| Crystal | Space group | Case | Functional | Remark | Result |
|---|---|---|---|---|---|
| glassy gallium-germanium (44 at.% Ga and 56 at.% Ge) | - | - | ML-r2SCAN+D3 | a learned potential made the glass | formation energy E<sub>f</sub> -0.31 eV per atom |
| AuRhS2 | P63/mmc | S vacancy, in the growth that favours it most | ML-r2SCAN+rVV10 with HSE06 band edges | further charges may be stable | energy of defect formation with the Fermi level at the gap centre 1.98 eV |
| Ba6Bi3P | P21/c | (100) surface | ML-r2SCAN+rVV10 | - | ionization energy 2.87 eV |
| monoclinic Co<sub>3</sub>Ni<sub>15</sub>Te<sub>40</sub>W<sub>2</sub> | C2/m, #12 | - | ML-r2SCAN+rVV10 | - | plasma frequency ω<sub>p</sub> 2.04 eV |
| trigonal CsBiPbCl<sub>6</sub> | P312, #149 | - | ML-r2SCAN+rVV10 | - | m<sub>e</sub>* 1.08 m_e |
| spinel Lu<sub>2</sub>MgSe<sub>4</sub> | - | - | ML-r2SCAN+rVV10 | - | m<sub>e</sub>* 0.38 m_e |
| orthorhombic GdCo<sub>2</sub>In (0 0 1) surface | Pmma, #51 | - | ML-RPBE | - | RPBE-calculated hydrogen adsorption energy ΔE_H* -0.19 eV |
| lithium nickel gallium bromide (Li₂NiGaBr₇) | Imma | - | ML-r2SCAN+U | - | formation energy per atom -1.13 eV per atom |
| crystalline Ir<sub>3</sub>Ni gate on amorphous ZrO<sub>2</sub> | - | - | ML-DFT (r2SCAN) | a learned potential made the glass; this method failed a lab check | effective work function (EWF) 4.89 eV |
| glassy La<sub>20.4</sub>B<sub>19.6</sub>O<sub>60</sub> | - | - | ML-r2SCAN with HSE06's shift | a learned potential made the glass; this method failed a lab check | estimated optical gap E<sub>opt</sub> from Tauc extrapolation 6.05 eV |
| Ga4Mo3Os2WAu6 | P-6m2 | - | ML-DFT (r2SCAN) | - | plasma frequency ω<sub>p</sub> 3.44 eV |
| orthorhombic InTa<sub>3</sub>N<sub>6</sub> | Pnma, #62 | temperature: 300 | ML-DFT (r2SCAN) | - | isotope-pure κ<sub>ph</sub> at T = 300 K, averaged over directions (BTE, r2SCAN) 2.98 W/(m K) |